Predictions of a model fitted to DFT for materials that may not exist (not calculations):

AcBN2 (P21/c), (100) surface
functional: ML-r²SCAN
valence band maximum below the vacuum level: 2.72 eV

magnesium orthostannate (Mg2SnO4) (No. 55), (010) slab
functional: ML-r2SCAN+rVV10
valence band maximum below the vacuum level: 6.63 eV

Zn2InVN4 (zinc indium vanadium nitride) (No. 121), (001) slab
functional: ML-r2SCAN+rVV10
valence band maximum below the vacuum level: 5.00 eV

ZrN2 (zirconium nitride) (No. 205), (110) slab
functional: ML-r²SCAN
valence band maximum below the vacuum level: 3.97 eV

MgTi2CoO6 (magnesium titanium cobalt oxide) (No. 160), (11-20) slab
functional: ML-r²SCAN
valence band maximum below the vacuum level: 5.50 eV

yttrium orthocobaltite (YCoO3) (No. 185), (11-20) slab
functional: ML-r²SCAN
valence band maximum below the vacuum level: 4.85 eV

Sc2S4O11 (No. 4), (101) slab
functional: ML-r²SCAN
valence band maximum below the vacuum level: 6.95 eV

Ba4NaTa3O12 (barium sodium tantalum oxide) (No. 14), (211) slab
functional: ML-r²SCAN
valence band maximum below the vacuum level: 5.38 eV

AlTeF (No. 164), (0001) slab
functional: ML-r2SCAN+rVV10
valence band maximum below the vacuum level: 6.34 eV

MnTeSe (No. 198), (100) slab
functional: ML-r²SCAN
valence band maximum below the vacuum level: 5.00 eV

NaLiPaBr6 (sodium lithium protactinium bromide) (No. 163), (10-12) slab
functional: ML-r2SCAN+rVV10
valence band maximum below the vacuum level: 5.15 eV

CaLiO2 (calcium lithium oxide) (No. 166), (01-12) slab
functional: ML-r2SCAN+U
valence band maximum below the vacuum level: 4.16 eV

CsMo2(NO2)F14 (No. 205), (110) slab
functional: ML-r2SCAN+rVV10
valence band maximum below the vacuum level: 9.47 eV

Cd2Al2S5 (R3m), (0001) surface
functional: ML-r2SCAN+rVV10
valence band maximum below the vacuum level: 5.35 eV

Zn3Rh2Br12 (zinc rhodium bromide) (No. 177), (20-21) slab
functional: ML-r²SCAN
valence band maximum below the vacuum level: 6.42 eV

SrAs (strontium arsenide) (No. 14), (10-1) slab
functional: ML-r²SCAN
valence band maximum below the vacuum level: 3.04 eV

Cs2Te2S (No. 62), (201) slab
functional: ML-r2SCAN+rVV10
valence band maximum below the vacuum level: 3.90 eV

ScMgSiF (No. 186), (10-10) slab
functional: ML-r²SCAN
valence band maximum below the vacuum level: 3.75 eV

Sr3FeSbO7 (No. 63), (010) slab
functional: ML-r2SCAN+U
valence band maximum below the vacuum level: 3.78 eV

TlGa5Te8 (thallium gallium telluride) (No. 3), (20-1) slab
functional: ML-r²SCAN
valence band maximum below the vacuum level: 5.18 eV

Ca2InAlF8 (calcium indium aluminum fluoride) (No. 10), (100) slab
functional: ML-r²SCAN
valence band maximum below the vacuum level: 5.51 eV

Na2LiP3O9·4H2O (P-1), (001) surface
functional: ML-r2SCAN+rVV10
valence band maximum below the vacuum level: 7.29 eV

MgZn3Te4 (I-42m), (312) surface
functional: ML-r²SCAN
valence band maximum below the vacuum level: 5.58 eV

Na2ScAlS4 (I-42m), (110) surface
functional: ML-r²SCAN
valence band maximum below the vacuum level: 4.83 eV